Q: What does ML-r²SCAN with HSE06's shift give for a-Al26Ge23Te51 (remark: a learned potential made the glass; this method failed a lab check)?
A: The estimated Tauc gap is 0.90 eV.

Task: estimate the ML-r²SCAN with HSE06's shift result for amorphous Al58Ta24Hf18 oxide (remark: a learned potential made the glass; this method failed a lab check).
Answer: estimated Tauc gap 5.03 eV

Task: estimate the ML-r²SCAN with HSE06's shift result for amorphous Si37Ga28W19Sn16 oxide (remark: a learned potential made the glass; this method failed a lab check).
Answer: estimated Tauc gap 4.34 eV

Task: estimate the ML-r²SCAN with HSE06's shift result for amorphous 91Al2O3·9La2O3 (remark: a learned potential made the glass; this method failed a lab check).
Answer: estimated Tauc gap 6.28 eV

Task: estimate the ML-r²SCAN with HSE06's shift result for a-Sn46Te54 (remark: a learned potential made the glass; this method failed a lab check).
Answer: estimated Tauc gap 0.47 eV

Task: estimate the ML-r²SCAN with HSE06's shift result for amorphous 70.6SiO2-17.6Na2O-11.8MgO (mol%) (remark: a learned potential made the glass; this method failed a lab check).
Answer: estimated Tauc gap 5.86 eV

Task: estimate the ML-r²SCAN with HSE06's shift result for amorphous As30In22S48 (remark: a learned potential made the glass; this method failed a lab check).
Answer: estimated Tauc gap 1.51 eV

Q: What does ML-r²SCAN with HSE06's shift give for a-N6Ga12Te33S49 (remark: a learned potential made the glass; this method failed a lab check)?
A: The estimated Tauc gap is 0.83 eV.